These calculated values have been blurred a little, so none is exact

rutile tin dioxide, Zn–Sb defect pair (Zn_Sn–Sb_Sn) by approximate hybrid DFT (HSE06) → association energy (positive if bound) for neutral pair from neutral constituents 3.18 eV
hexagonal gallium nitride, P–In defect pair (P_N–In_Ga) by approximate hybrid DFT (HSE06) → association energy (positive if bound) for neutral pair from neutral constituents -0.24 eV
alpha-quartz silica, Mg–C defect pair (Mg_Si–C_O) by approximate hybrid DFT (HSE06) (remark: C_O–Mg_Si(+2) has rearranged away from the named sites; C_O–Mg_Si(+2) may not be converged; the host may rearrange around Mg_Si(+1); a lower state of Mg_Si(+1) may be missing) → association energy (positive if bound) for EF at the VBM 7.55 eV
c-indium oxide, F–Zr defect pair (F_i–Zr_In) by approximate hybrid DFT (HSE06) (remark: F_i can rearrange into a lower defect) → association energy (positive if bound) for EF at midgap 0.78 eV
wurtzite ZnO [P63mc], Li on Zn's site next to Li on Zn's site by approximate hybrid DFT (HSE06) (remark: a level of Li_Zn(0) may be missing; Li_Zn probably holds its hole too weakly here) → association energy (positive if bound) for neutral pair from neutral constituents 0.12 eV
silicon-I, N–Sn defect pair (N_i–Sn_Si) by approximate hybrid DFT (HSE06) → association energy (positive if bound) for EF at the CBM 0.12 eV
zircon-type hafnium silicate, vacancy–Si defect pair (Vac_Hf–Si_Hf) by approximate hybrid DFT (HSE06) → charge-state transition level (0/-) referenced to the VBM 1.33 eV
monoclinic ZrO2 [P21/c], C on O's site next to Sr on Zr's site by approximate hybrid DFT (HSE06) (remark: C_O–Sr_Zr(+4) is lower with its parts further apart; the host may rearrange around C_O–Sr_Zr(+4); C_O–Sr_Zr(+4) may not be converged) → association energy (positive if bound) for EF at midgap 2.66 eV
wurtzite AlN [P63mc], B on Al's site next to interstitial N by approximate hybrid DFT (HSE06) → association energy (positive if bound) for neutral pair from neutral constituents 1.71 eV
alpha-alumina [#167], vacancy–F defect pair (Vac_Al–F_O) by approximate hybrid DFT (HSE06) (remark: the host may rearrange around F_O–v_Al(+2); the host may rearrange around v_Al(+1); v_Al can rearrange into a lower defect) → association energy (positive if bound) for F_O⁺ + Vac_Al⁺ -> (F_O–Vac_Al)²⁺ 0.63 eV
β-silicon nitride, P–Ge defect pair (P_Si–Ge_Si) by approximate hybrid DFT (HSE06) (remark: Ge_Si–P_Si(-3) has rearranged away from the named sites; some electrons of Ge_Si–P_Si(-3) may be the host's own) → charge-state transition level (-/3-) under the CBM 0.92 eV
hexagonal La2O3 [P-3m1], N on O's site next to Y on La's site by approximate hybrid DFT (HSE06) (remark: the host may rearrange around N_O–Y_La(+3); the host may rearrange around N_O–Y_La(+2)) → charge-state transition level (3+/2+) under the CBM 4.29 eV
HZO [#7], vacancy–N defect pair (Vac_O–N_O), chemically ordered alloy by approximate hybrid DFT (HSE06) (remark: the host may rearrange around N_O–v_O(+7); N_O–v_O(+7) may not be converged; the host may rearrange around N_O(+5); N_O(+5) may not be converged; a level of N_O–v_O may be missing) → association energy (positive if bound) for N_O⁵⁺ + Vac_O²⁺ -> (N_O–Vac_O)⁷⁺ -0.26 eV
zinc blende cadmium telluride [#216], H–H defect pair (H_i–H_i) by approximate hybrid DFT (HSE06) → association energy (positive if bound) for EF at the CBM 2.12 eV
zinc blende SiGe [#216], C–B defect pair (C_Si–B_Si), chemically ordered alloy by approximate hybrid DFT (HSE06) (remark: B_Si–C_Si(-1) can rearrange into a lower defect; B_Si(-1) can rearrange into a lower defect; C_Si(0) can rearrange into a lower defect) → association energy (positive if bound) for EF at the CBM 0.02 eV
fcc silver, diffusion of the Al_Ag-Vac_Ag complex by approximate DFT (r2SCAN) → energy barrier for three-dimensional migration 0.54 eV